Within ML-r²SCAN, Ba3Zn4Al2 (space group C2/m, No. 12) is found to have a Re εr at 633 nm wavelength of -4.8.
Within ML-r²SCAN, BaNiTa (space group P213, No. 198) is found to have a Re εr at 633 nm wavelength of 4.6.
Within ML-r²SCAN, Ba2Ir2Zn3 (space group C2/m, No. 12) is found to have a Re εr at 633 nm wavelength of -3.0.
Within ML-r²SCAN, Y2Pt5Ge3 (space group Ibam) is found to have a Re εr at 633 nm wavelength of -1.0.
HfPtCoGa (space group F-43m, No. 216) was studied in ML-r²SCAN, where its Re εr at 633 nm wavelength equals 15.5.
MgScAl2B2C2 (space group P4mm, No. 99) was studied in ML-r²SCAN, where its Re εr at 633 nm wavelength equals 1.7.
Ni4AuZn5 (space group P4/nmm, No. 129) was studied in ML-r²SCAN, where its Re εr at 633 nm wavelength equals -8.8.
TlAuBi (space group I4/mmm) was studied in ML-r²SCAN, where its Re εr at 633 nm wavelength equals -11.2.
Ti13ZnMo16 (space group R-3m, No. 166) was studied in ML-r²SCAN, where its Re εr at 633 nm wavelength equals -3.4.
Within ML-r²SCAN, Al5CoCuSi2Ru3 (space group Cm) is found to have a Re εr at 633 nm wavelength of 6.4.
Ti4SiGaC2 (space group P-3m1, No. 164) was studied in ML-r²SCAN, where its Re εr at 633 nm wavelength equals 3.0.
Within ML-r²SCAN, UCu2In (space group Fm-3m, No. 225) is found to have a Re εr at 633 nm wavelength of -0.9.
Within ML-r²SCAN, Mg3HfAu4 (space group Fm-3m, No. 225) is found to have a Re εr at 633 nm wavelength of -14.8.
Sc4BiC3 (space group P63/mmc) was studied in ML-r²SCAN, where its Re εr at 633 nm wavelength equals 3.6.
Sr2Sc2Sn2O (space group I4/mmm, No. 139) was studied in ML-r²SCAN, where its Re εr at 633 nm wavelength equals 7.2.
Within ML-r²SCAN, BaAl2 (space group P6/mmm, No. 191) is found to have a Re εr at 633 nm wavelength of 0.5.